Machine-learning estimates, not calculations

| formula | space group | case | method | result |
|---|---|---|---|---|
| α-quartz SiO2 | - | nearest-neighbor pair of a Li_Si substitution and B in place of one Si atom | ML-HSE06 | binding energy (positive if they attract) (B_Si(-1) + Li_Si(-1) → B_Si–Li_Si(-2)) 0.43 eV |
| wurtzite GaN | - | Zr at a site normally held by Ga directly beside the K interstitial | estimated HSE06 | complex binding energy for total charge 0 -0.34 eV |
| sapphire (Al2O3) | - | extra, interstitial Cr atom next to an extra, interstitial N atom | surrogate HSE06 | binding energy of the complex formed via Cr_i(0) + N_i(-1) → Cr_i–N_i(-1) 0.87 eV |
| m-HfO2 | - | nearest-neighbor pair of an extra, interstitial nitrogen atom and a missing hafnium atom | ML-predicted HSE06 | neutral-state association energy 4.99 eV |
| HfZrO4 | Pc | Sc on the Hf site next to Si substituting for Zr, an ordered alloy | estimated HSE06 | pair binding energy at total charge 0 0.33 eV |
| Si2N2O | Cmc21 | Sb at a Si site paired with a V_O vacancy | ML-estimated HSE06 | energy gain upon Sb_Si(-1) + v_O(-2) → Sb_Si–v_O(-3) 2.44 eV |
| zinc-blende InP | F-43m | Sb_In-W_In complex | ML-predicted HSE06 | neutral binding energy 0.36 eV |
| quartz-type GeO2 | - | nearest-neighbour pair of the N_O substitutional defect and Ca at a site normally held by Ge | surrogate HSE06 | binding energy (positive if they attract) (Fermi level at the host's own trapped hole's level) 2.92 eV |
| 4H-SiC | - | interstitial Co next to one O atom in place of a host C atom | surrogate HSE06 | equilibrium binding energy at the valence band's top -1.69 eV |
| InGaZnO4 | P2/m | Be on Ga's site next to a vacancy of Ga, an ordered alloy | ML-predicted HSE06 | energy lowering upon pairing, Be_Ga(+1) + v_Ga(0) → Be_Ga–v_Ga(+1) 1.21 eV |
| diamond | - | one Be atom in an interstitial position next to a single Sc atom replacing C | ML-HSE06 | binding energy with pair and constituents neutral 3.9 eV |
| zincite (ZnO) | - | complex of Ca substituting for Zn and Re at a site normally held by Zn at nearest-neighbour separation | estimated HSE06 | energy lowering upon pairing, Ca_Zn(0) + Re_Zn(+3) → Ca_Zn–Re_Zn(+3) 0.05 eV |
| 2H-MoS2 | P63/mmc | O_i-O_i complex | ML-predicted HSE06 | complex binding energy, O_i(0) + O_i(0) → O_i–O_i(0) 0.34 eV |
| zinc-blende GaAs | - | Ag_Ga-La_Ga complex | ML-HSE06 | neutral-state association energy 0.17 eV |
| germanium | - | P on Ge's site next to Te on Ge's site | ML-estimated HSE06 | association energy for P_Ge(+1) + Te_Ge(+2) + 2 e⁻ → P_Ge–Te_Ge(+1) 0.33 eV |
| cubic Y2O3 | Ia-3 | Sr_Y-Be_i complex | ML-HSE06 | binding energy (Fermi level at mid-gap) 0.76 eV |
| cubic BN | - | Ga replacing a B atom next to a S atom occupying a N site | ML-HSE06 | binding energy of the +1 complex -0.44 eV |
| rutile SnO2 | - | one N atom in place of a host O atom as a nearest neighbour of W occupying one Sn site | ML-HSE06 | binding energy of the pair in charge state +2 0.22 eV |
| wurtzite AlN | P63mc | nearest-neighbor pair of a Sn_Al substitution and a S_N substitution | ML-HSE06 | association energy for S_N(0) + Sn_Al(-1) → S_N–Sn_Al(-1) 1 eV |
| diamond cubic Si | Fd-3m | interstitial Fe next to interstitial Na | ML-HSE06 | binding energy of the neutral pair 0.15 eV |
| cubic In2O3 | - | Li at an In site next to Nb on the In site | ML-HSE06 | binding energy associated with Li_In(-2) + Nb_In(+2) → Li_In–Nb_In(0) 1.87 eV |
| rhombohedral LaAlO3 | - | complex of the Be interstitial and one Ga atom in place of a host La atom at nearest-neighbour separation | estimated HSE06 | neutral-state association energy 2.46 eV |
| anatase (TiO2) | - | Ga_O-Ni_i pair | ML-predicted HSE06 | binding energy of the complex formed via Ga_O(+5) + Ni_i(+2) → Ga_O–Ni_i(+7) -0.8 eV |
| monoclinic zirconium oxide | - | interstitial vanadium atom adjacent to a substitutional S impurity at the O site | ML-hybrid DFT (HSE06) | binding energy (positive if they attract) (S_O(+4) + vanadium_i(+3) → S_O–vanadium_i(+7)) -1.52 eV |
| zinc-blende ZnSe | F-43m | Na at an interstitial site immediately neighbouring In on the Zn sublattice | ML-HSE06 | binding energy (positive if they attract) (Fermi level at mid-gap) -0.36 eV |
| SiGe, ordered as zinc blende (the real alloy is random) | - | S in place of one Si atom paired with a C interstitial | ML-predicted HSE06 | fixed-charge binding energy (q = 0) 1.94 eV |
| HfSiO4 | I41/amd | Fe_Hf-V_O complex | surrogate HSE06 | pair binding energy at total charge 0 1.76 eV |
| C-type Sc2O3 | - | B on the Sc site beside an As atom occupying an O site | estimated HSE06 | energy released by the reaction As_O(+1) + B_Sc(0) → As_O–B_Sc(+1) 2.22 eV |
| beta-Ga2O3 | - | missing gallium atom beside lithium on the gallium site | estimated HSE06 | binding energy (positive if they attract) (Li_Ga(-2) + v_Ga(+1) → Li_Ga–v_Ga(-1)) 1.05 eV |
| beta-Si3N4 | P63/m | nearest-neighbor pair of a missing N atom and substitutional Hf on the Si sublattice | estimated HSE06 | binding energy evaluated at the conduction band's bottom 1.2 eV |